Values estimated by a neural network for materials that may not exist.

With ML-r²SCAN, we obtain for the (130) surface of Ta3AlN (Cmcm) a ΔE_ads(CO) at the r²SCAN level of -2.28 eV.
Calculations on triclinic Sc2ZnSi12Bi6O37 (P1, No. 1) with ML-r²SCAN yield an electron effective mass m* of 1.74 mₑ.
With ML-r²SCAN+rVV10, we obtain for Se-Ge-In glass (23 at.% Ge and 7 at.% In, balance Se) (remark: a learned potential made the glass) a material density of 4.36 g/cm^3.
With ML-r²SCAN+rVV10, we obtain for monoclinic PdTeO3 (P21/m, No. 11) a hole effective mass m_h* of 1.64 mₑ.
Calculations on an amorphous SiO2/HfO2 gate stack with 75% Ga–25% V oxide dipole layer with ML-r²SCAN (remark: a learned potential made the glass; this method failed a lab check; the HfO2 is largely crystalline) yield a Vth change of 0.076 V.
Calculations on monoclinic Sr6Ge2Ru3Pb4F40 (P21/c, No. 14) with ML-r²SCAN yield an estimated energy gap of 0.80 eV.
Calculations on the (211) surface of SmB2C2 (P4/mbm) with ML-r²SCAN yield an E_surf of 1.84 J m⁻².
Calculations on monoclinic CsRbWS4 (P21/m, No. 11) with ML-r²SCAN+rVV10 yield a hole effective mass m_h* of 1.69 mₑ.
With ML-r²SCAN, we obtain for the V_Ru (q = 0) defect in tetragonal Ru2Ge3 (I4/mmm, No. 139) (Ru-rich chemical potentials) an energy of formation of 1.63 eV.
Calculations on hafnium aluminum titanium oxide glass (Al/(Hf+Al+Ti) = 0.26, Ti/(Hf+Al+Ti) = 0.15) with ML-r²SCAN (remark: a learned potential made the glass) yield an ε_s of 17.7.
With ML-HSE06, we obtain for monoclinic Li2CeSe3 (C2/m, No. 12) an estimated energy gap of 1.85 eV.
With ML-r²SCAN with HSE06's shift, we obtain for Hf-Ti-O glass (cation ratio Hf:Ti = 88:12) (remark: a learned potential made the glass; this method failed a lab check) an estimated optical band gap E_g from the Tauc plot of 4.38 eV.
With an ML model of a dielectric-dependent hybrid+SOC, we obtain for β-AlIn0.25Ga0.75O3/β-Al1.5In0.25Ga0.25O3 on β-Al0.75Ga1.25O3(010) (remark: this method failed a lab check) a valence band lineup (first layer measured from the second layer) of 0.13 eV.
With ML-r²SCAN, we obtain for orthorhombic Mn5Mo (Cmmm, No. 65) a plasma frequency of 3.35 eV.
With ML-r²SCAN, we obtain for rhombohedral NdMgAlGeTe2 (R-3m, No. 166) a compression modulus of 26.1 GPa.
With ML-DD-RSH-CAM, we obtain for the K_Ra defect in orthorhombic RaBe2Si2O7 (Cmcm, No. 63) (remark: further charges may be stable) a (0/−1) charge transition level above the VBM of 2.23 eV.